Machine-learning estimates, not calculations

Calculations on a cubic LaSn3(111)/tetragonal CuAu(101) stack with ML-predicted r²SCAN+rVV10 yield a work of separation of 1.96 J/m². With ML-predicted r²SCAN+rVV10, we obtain for a hexagonal YSi2(11-20)/trigonal La2O2S(0001) stack (remark: this method failed a lab check: work of separation) a work of separation of 1.35 J/m². With ML-predicted r²SCAN+rVV10, we obtain for a tetragonal MnAl(001)/cubic Cu3NbSe4(100) stack (remark: this method failed a lab check: work of separation) a work of separation of 1.51 J/m². With ML-predicted r²SCAN+rVV10, we obtain for Pbcn Mo2C(111) on I4/mmm Sr3Ti2O7(001) (remark: this method failed a lab check: work of separation) a work of separation of 1.4 J/m².